* Sn3B3O7Cl (Pna21): ML-r2SCAN meta-GGA c-axis electron effective mass 1.5 m_0
* ZnMg₃Sb₃O₆F₅ (P2₁/m, no. 11): ML-r²SCAN shifted to the HSE06 gap direct absorption onset at α = 10 μm⁻¹ 4.9 eV
* BaZn2B6Pt12Au3 (I4mm): ML-r2SCAN meta-GGA density of states at the Fermi energy 0.24 per eV per atom
* Co₂Cd₃Cr₄MgSe₁₂ (Cmcm, no. 63): ML-r²SCAN and r²SCAN+rVV10 clamped-ion polarisability 75 Å³ per formula unit